Surrogate-model predictions

With surrogate HSE06, we obtain for the nitrogen–potassium complex (N_O–K_i) in sapphire (Al2O3) a binding energy (positive if they attract) (Fermi level at the conduction band's bottom) of 0.13 eV.
With estimated HSE06, we obtain for the rhenium–carbon complex (Re_Hf–C_i) in m-HfO2 (remark: shallow levels aren't counted) a transition level above valence band (-1/-2) of 4.36 eV.
With estimated HSE06, we obtain for the scandium–tellurium complex (Sc_Si–Te_Si) in 4H-SiC a binding energy (positive if they attract) (Fermi level at mid-gap) of 0.9 eV.
Calculations on the tungsten–iron complex (W_Zr–Fe_i) in monoclinic ZrO2 (No. 14) with ML-predicted HSE06 yield a binding energy (positive if they attract) (W_Zr(-1) + Fe_i(0) → W_Zr–Fe_i(-1)) of 0.53 eV.
Calculations on interstitial Cl next to interstitial Cr in wurtzite AlN (P63mc) with estimated HSE06 yield a binding energy (positive if they attract) (Cl_i(0) + Cr_i(+1) → Cl_i–Cr_i(+1)) of 1.09 eV.
Calculations on the carbon–hydrogen complex (C_Ga–H_i) in zinc-blende GaP with surrogate HSE06 yield a binding energy (positive if they attract) (C_Ga(+1) + H_i(-1) → C_Ga–H_i(0)) of 2.31 eV.
With ML-predicted HSE06, we obtain for the boron–carbon complex (B_Ga–C_O) in monoclinic Ga2O3 a binding energy (positive if they attract) (between neutral defects) of 0.41 eV.